Task: estimate the ML-r²SCAN+rVV10 with HSE06 band edges result for a cubic Cu3Au(111) contact to monoclinic lanthanum disilicate (001) (remark: this method failed a lab check).
Answer: electron barrier 3.3 eV

Q: What does ML-r²SCAN+rVV10 with HSE06 band edges give for a hexagonal vanadium aluminum carbide (0001) contact to cubic cesium lead bromide (100) (remark: this method failed a lab check)?
A: The electron barrier is 0.6 eV.

Task: estimate the ML-r²SCAN+rVV10 with HSE06 band edges result for P6/mmm TaB2(10-12) on I4/mcm KN3(112) (remark: this method failed a lab check).
Answer: electron barrier 2.1 eV

Task: estimate the ML-r²SCAN+rVV10 with HSE06 band edges result for an orthorhombic nickel germanide (001) contact to tetragonal barium titanate (110) (remark: this method failed a lab check).
Answer: electron barrier 0.0 eV

Task: estimate the ML-r²SCAN+rVV10 with HSE06 band edges result for a L12 NbIr3(110) contact to rhombohedral boron subphosphide (01-12) (remark: this method failed a lab check).
Answer: electron barrier 1.5 eV

Q: What does ML-r²SCAN+rVV10 with HSE06 band edges give for an AlB2-type yttrium disilicide (10-11) contact to cubic silver phosphate (100) (remark: this method failed a lab check)?
A: The electron barrier is 0.3 eV.

Task: estimate the ML-r²SCAN+rVV10 with HSE06 band edges result for a hexagonal carbon(0001) contact to cubic magnesium aluminate (100) (remark: this method failed a lab check).
Answer: electron barrier 2.9 eV

Q: What does ML-r²SCAN+rVV10 with HSE06 band edges give for a cubic LaMg(110) contact to orthorhombic Ba2ZnSb2(010) (remark: this method failed a lab check)?
A: The electron barrier is 0.1 eV.

Q: What does ML-r²SCAN+rVV10 with HSE06 band edges give for a fcc platinum(111) contact to trirutile magnesium tantalate (100) (remark: this method failed a lab check)?
A: The electron barrier is 1.5 eV.

Task: estimate the ML-r²SCAN+rVV10 with HSE06 band edges result for a cubic iron(110) contact to rhombohedral nickel bromide (0001) (remark: this method failed a lab check).
Answer: electron barrier 1.1 eV

Q: What does ML-r²SCAN+rVV10 with HSE06 band edges give for Fddd TiSi2(010) on Cmc21 Si2N2O(100) (remark: this method failed a lab check)?
A: The electron barrier is 3.6 eV.

Q: What does ML-r²SCAN+rVV10 with HSE06 band edges give for P4/mmm TiAl(110) on P-3m1 Ba3MgNb2O9(01-11) (remark: this method failed a lab check)?
A: The electron barrier is 0.5 eV.